KSnO2F (R3m, No. 160) was studied in ML-r²SCAN, where its electron effective mass equals 0.39 electron masses. Within ML-r²SCAN, Na4GeO4 (P-1) is found to have an electron effective mass of 0.44 electron masses. Si7C7N2O2F12 (Pc, No. 7) was studied in ML-r2SCAN+rVV10, where its electron effective mass equals 4.4 electron masses. TaV3O6 (R3, No. 146) was studied in ML-r2SCAN+U, where its electron effective mass equals 5.1 electron masses. GaCrS3 (I-4, No. 82) was studied in ML-r²SCAN, where its electron effective mass equals 2.24 electron masses. Within ML-r2SCAN+U, Cs4K2Fe2O5 (Pm, No. 6) is found to have an electron effective mass of 0.63 electron masses. SrThS3 (Pnma, No. 62) was studied in ML-r2SCAN+rVV10, where its electron effective mass equals 0.83 electron masses. Rb6V2O7 (P-1, No. 2) was studied in ML-r2SCAN+U, where its electron effective mass equals 4.1 electron masses. Within ML-r²SCAN, SrTi2F10 (C2/c, No. 15) is found to have an electron effective mass of 7.6 electron masses. Within ML-r²SCAN, BaSiH4 (P3, No. 143) is found to have an electron effective mass of 0.62 electron masses. TiMnCr3Fe3Ni4O16 (Imma) was studied in ML-r²SCAN, where its electron effective mass equals 4.6 electron masses. Within ML-r2SCAN, without spin-orbit coupling, over all directions, KMg2Sn3P5 (Pccm, No. 49) is found to have an electron effective mass of 0.37 electron masses. AlSnAsO4 (P1) was studied in ML-r2SCAN+rVV10, where its electron effective mass equals 0.70 electron masses. NaCrGeS3 (P21/m) was studied in ML-r2SCAN+rVV10, where its electron effective mass equals 1.85 electron masses. K3La2BiSe6 (C2/m) was studied in ML-r2SCAN+rVV10, where its electron effective mass equals 1.12 electron masses. Within ML-r2SCAN+rVV10, Cs2LiEuCl6 (Fm-3m, No. 225) is found to have an electron effective mass of 7.4 electron masses. Within ML-r²SCAN, Sr3MoN4 (C2/c, No. 15) is found to have an electron effective mass of 1.17 electron masses. LiTi2Bi3H2O11 (Pm) was studied in ML-r2SCAN+rVV10, where its electron effective mass equals 1.32 electron masses. K10Tl5Se6Cl3 (P4/ncc) was studied in ML-r2SCAN+rVV10, where its electron effective mass equals 0.58 electron masses. C9H10CoO9 (P-1) was studied in ML-r2SCAN+U, where its electron effective mass equals 5.3 electron masses. In2Bi2US6 (C2/m, No. 12) was studied in ML-r2SCAN+rVV10, where its electron effective mass equals 8.2 electron masses. Within ML-r2SCAN+rVV10, LiCaPaS4 (Imma, No. 74) is found to have an electron effective mass of 7.4 electron masses. K2ZnCl4 (Fd-3m) was studied in ML-r²SCAN, where its electron effective mass equals 0.49 electron masses. Within ML-r²SCAN, Tl2K4Cu2O5 (C2/m, No. 12) is found to have an electron effective mass of 1.89 electron masses.